Learned estimates of DFT results for known or invented materials (not first-principles results).

Compound, Symmetry, Functional, Bulk elastic modulus [GPa]
Ga(SO4)F, C2/c, ML-r²SCAN, 77
LiTb2Ni5, "I4/mmm, tetragonal", ML-r²SCAN, 106
Ag2GeSe2O, "Imm2, orthorhombic", ML-r²SCAN+rVV10, 54
Rh8Co6Te, P4/mmm, ML-r²SCAN, 193
Y3Cu2Ge4, "C2/m, monoclinic", ML-r²SCAN, 95
TmFePt6, P4/mmm, ML-r²SCAN, 219
AlV4GaSb2O16, P1, ML-r²SCAN+U, 53
TiSr(BO3)2, R-3, ML-r²SCAN+rVV10, 125
CaNiCuO2, I-4m2, ML-r²SCAN, 120
CoRh2TiO8, "P2/m, monoclinic", ML-r²SCAN+U, 227
NiZrF6, "R-3, rhombohedral", ML-r²SCAN+U, 15.7
MoW7O16, "R3m, rhombohedral", ML-r²SCAN+rVV10, 178
Co3Pd4, "P-3m1, trigonal", ML-r²SCAN, 185
AgTe2F5, "C2/m, monoclinic", ML-r²SCAN+rVV10, 29.4
Sc2Pt5Zn, "Pbam, orthorhombic", ML-LDA, 220
K2Na5V2Ir6, "Pm-3m, cubic", ML-PBEsol, 53